Rough figures, taken from calculations and perturbed at random.

The short answer is that the approximate DFT (r2SCAN) (2+/+) level relative to the valence band maximum for a H interstitial next to a Mg atom occupying a Hf lattice site in ordered Hf0.5Zr0.5O2 (Pc, #7, ordered arrangement of the alloy atoms) (remark: the host may rearrange around Mg_Hf–H_i(+2); a lower state of Mg_Hf–H_i(+2) may be missing; the host may rearrange around Mg_Hf–H_i(+1)) is about -0.15 eV.
If approximate hybrid DFT (HSE06) is used for a N atom occupying an O lattice site next to a F atom occupying an O lattice site in hafnium silicate (HfSiO4) (I4_1/amd, #141), the resulting metastable (4+/3+) level's depth below the conduction band minimum is about 6.80 eV.
Approximate r2SCAN with HSE06 band edges E_F − E_v at the interface for Cr3Si on Si(001), with segregated W (remark: this method failed its lab check): about 0.75 eV.
Method: approximate hybrid DFT (HSE06); property: metastable (2−/3−) level's depth below the conduction band minimum; structure: a Ga atom occupying a Hf lattice site next to an Al atom occupying a Hf lattice site in ordered Hf0.5Zr0.5O2 (Pc, #7, ordered arrangement of the alloy atoms); value: about 0.25 eV.
For the (2+/+) level relative to the valence band maximum of a Si atom occupying a Ga lattice site next to a N atom occupying an O lattice site in beta-gallium oxide (C2/m, #12), approximate DFT (r2SCAN) yields about -0.2 eV.
What does approximate PBE0 give for the (0/−) level relative to the valence band maximum of B on Mg's site next to Sc on Mg's site in MgO (Fm-3m)? about 6.27 eV.
Using approximate dielectric-dependent hybrid with spin–orbit coupling, we find that the barrier height for electrons going from Sr0.5Pb0.5SnO3 to LaScO3 for the SrxPb1−xSnO3 (x = 0.5)/LaScO3 heterojunction grown on LaScO3(001) (remark: this method failed a lab check: barrier for electrons) is 2.59 eV.
For reference, the approximate HSE06 with spin–orbit coupling barrier height for holes going from In0.4375Al0.5625As to GaAs0.25Sb0.75 for the InxAl1−xAs (x = 0.4375)/GaAs1−xSbx (x = 0.75) heterojunction grown on In0.4375Al0.5625As(001) is about -1.36 eV.
With approximate DFT (r2SCAN), the migration barrier in the (0 0 1) plane for vacancy-assisted diffusion of substitutional N on S sites in molybdenum disulfide (MoS2) (P6_3/mmc, #194, bulk 2H, charge state -1, unpaired electrons: 2) is 2.8 eV.
System: the InxGa1−xP (x = 0.8125)/In0.1875Al0.0625Ga0.75As heterojunction grown on GaAs(001); functional: approximate HSE06 with spin–orbit coupling; barrier height for electrons going from In0.8125Ga0.1875P to In0.1875Al0.0625Ga0.75As: about -0.14 eV.
Property: E_bind (positive if bound) for neutral pair from neutral constituents; system: the Al vacancy next to a Be atom occupying an Al lattice site in aluminum nitride (AlN) (remark: Be_Al–v_Al can rearrange into a lower defect; v_Al can rearrange into a lower defect); approximate hybrid DFT (HSE06) value: about 0.9 eV.
With exchange and correlation described by approximate PBE0, the E_bind (positive if bound) for Mg_Hf (q = 0) + V_O (q = +2) ⇌ (Mg_Hf-V_O) (q = +2) for the O vacancy next to a Mg atom occupying a Hf lattice site in polar orthorhombic hafnium oxide (Pca2_1, #29) (remark: the host may rearrange around Mg_Hf–v_O(+2); the host may rearrange around Mg_Hf(0)) is about 1.3 eV.
At the approximate r2SCAN (VASP, relaxed) level, the n-SBH change for sample 2 of the junction between Si0.5Ge0.5 and amorphous Ti0.33(Si,Ge)0.67 with C in place of Ge (atomic layer 1, site 4, first coordination shell: 2 Ti, 2 Ge, 1 Si) is -0.2 eV.
Result for an O interstitial next to a Si atom occupying a Hf lattice site in ordered Hf0.5Zr0.5O2 (Pc, #7, ordered arrangement of the alloy atoms), approximate hybrid DFT (HSE06) level, E_bind (positive if bound) for neutral pair from neutral constituents: 0.8 eV.
The E_bind (positive if bound) for Ag_Si (q = 0) + H_i (q = -1) ⇌ (Ag_Si-H_i) (q = -1) for a H interstitial next to a substitutional Ag impurity in silicon (Si), according to approximate DFT (r2SCAN), is 1.3 eV.
Property: interface segregation energy E_seg with respect to bulk Ge; system: the O interstitial at the interface between Si0.5Ge0.5 and the Ge(001) substrate (areal density 1.55 × 10¹⁴ cm⁻²) (remark: the alloy is an ordered stand-in); approximate hybrid DFT (HSE06) value: -1.85 eV.
